Values estimated by a neural network (not simulated directly):

ML-HSE predicts that Ra4Ta2O9 (space group P6_3/m) has a static k value of 17.0. ML-HSE predicts that a Tb-for-Ba substitution (Tb_Ba) in barium tetragermanate-type BaSi4O9 (space group P321) (remark: further charges may be stable; 4f levels left out) has a (+/0) thermodynamic transition level above the valence band edge of 4.87 eV. ML-HSE predicts that Lu16Zr15SnO56 (space group Cm) has an estimated VBM–CBM gap of 5.68 eV. ML-r²SCAN predicts that CsHf2(AsO4)3 (space group P2_1/c) (at 300 K) has a lattice thermal conductivity without isotope scattering of 1.17 W/m·K. ML-r²SCAN predicts that amorphous In63Li19Si13Mn5 oxide (remark: a learned potential made the glass) has a static dielectric constant ε0 of 13.4. ML-r²SCAN gives the K3Be2F8(0001) surface (space group R-3m) a surface energy of 0.26 J/m2. an ML model of a dielectric-dependent hybrid + spin-orbit coupling predicts that the junction between β-Al0.5In0.25Ga1.25O3 and β-AlGaO3 (substrate: β-AlGaO3(−201)) (remark: this method failed a lab check) has a VBO (β-Al0.5In0.25Ga1.25O3 − β-AlGaO3) of 0.43 eV. ML-r2SCAN+rVV10 gives amorphous Si59B17P15Fe9 oxide (remark: a learned potential made the glass) an energy of formation ΔEf of -2.74 eV/atom. ML-r2SCAN+U gives Cs2USi4 (space group I4/mmm) an estimated VBM–CBM gap of 0.00 eV. ML-r2SCAN on a learned potential's paths predicts that Fe migration by the vacancy mechanism in La3FeBS7 (space group P63) (charge: 2, path: the easiest) has an E_mig of 0.73 eV. ML-r2SCAN and r2SCAN+rVV10 gives ammonium aluminium borohydride (space group P2_1/c) a static k value of 4.27. an ML model of a dielectric-dependent hybrid + spin-orbit coupling predicts that the junction between β-AlGaO3 and β-(Al0.75In0.25)2O3 (substrate: β-Al0.5Ga1.5O3(001)) (remark: this method failed a lab check) has a CBO (β-Al1.5In0.5O3 − β-AlGaO3) of -0.15 eV.